Estimates, from a fitted model

Columns: ML-estimated thermal conductivity λ [W/mK]; ML-estimated Hill shear modulus [GPa]
Ba0.39Pb0.61S: 0.85, 22.2
Zn0.99Be0.01S: 14.2, 33.5
Na5Gd0.05Er3.95HSi4O16: 1.81, 46.8
rhombohedral Cu4.8Al0.2Ge [R32]: 45.5, 47.4
MoS0.39Se1.61 [P63/mmc]: 26.3, 35.0
KCuS: 2.05, 17.0
MgPdO3: 10.4, 85
Ag3NaSe2: 0.356, 13.4
Na2GeSe3: 0.98, 9.8
Pt0.6Al0.4B2: 33.8, 134
Au3NiAl7: 63, 48.9
MgPAg: 2.02, 39.0
CuLaSeN: 3.23, 41.6
Mg0.9Ni0.1SiN2Yb0.02O0.03: 13.0, 100
rhombohedral Ni9Mg2Ba [R-3m]: 18.5, 52
Cu4N6O19: 2.59, 10.8
Bi5AgS8: 0.96, 18.3
Si3Cl0.01N3.7O0.22: 34.9, 120
Rb7NbS6: 0.69, 7.8
GaMn9LiK6S14: 1.59, 16.0
Rb2AsH5S6: 0.76, 5.4
W2Cd2LaK5O12: 1.15, 28.7
Zn2Nb2S4O15: 1.85, 28.1
Ge0.89Fe0.11Te: 1.29, 22.3